# Properties predicted by machine learning for possibly hypothetical materials (not simulated directly)

[ML-DFT (r2SCAN)] amorphous Mo61Y39 oxide (remark: a learned potential made the glass): static dielectric constant = 14.9
[ML-HSE06+SOC] Al0.75Ga0.25As/Si0.125Ge0.875 on GaAs(001) (remark: this method failed a lab check): hole barrier from the first layer into the second = -0.97 eV